Estimated by a model fitted to DFT

ML-estimated HSE06 gives W replacing a Hf atom next to interstitial Fe in monoclinic HfO2 [P21/c] (remark: shallow levels aren't counted) a transition level for -1/-2 relative to the VBM of 5.19 eV.